Q: What does ML-r2SCAN give for Y16Al3GaTe12 [P4122]?
A: The E_f is -1.33 eV atom⁻¹.

Task: estimate the ML-r²SCAN with HSE06's shift result for amorphous 34.3Al2O3·50.7HfO2·14.9Sc2O3 (remark: a learned potential made the glass; this method failed a lab check).
Answer: predicted Tauc bandgap E_g 5.73 eV

Task: estimate the ML-r2SCAN result for Sc3Zr3FeSb2(0 1 3) [Amm2].
Answer: work function Φ 3.48 eV

Q: What does ML-BEEF-vdW, on RPBE's structures give for LiC4(0001) [R-3m]?
A: The adsorption energy ΔE_H calculated with the BEEF-vdW functional is 0.33 eV.

Task: estimate the ML-r²SCAN+rVV10 result for the (001) surface of LaSe3 [P21/m].
Answer: work function Φ 5.87 eV

Task: estimate the ML-r2SCAN result for an amorphous SiO2/HfO2 gate stack with 75% V–25% C oxide dipole layer (remark: a learned potential made the glass; this method failed a lab check; the HfO2 is largely crystalline).
Answer: threshold-voltage change (ΔV_TH) -0.279 V

Q: What does ML-DD-RSH-CAM give for Ge on P's site in AlPO4 [P2/c] (remark: further charges may be stable)?
A: The (1+/0) donor level above the valence band is 2.84 eV.

Task: estimate the ML-r2SCAN result for the (001) surface of FePt2TaO8 [Immm].
Answer: surface energy σ 1.37 J/m²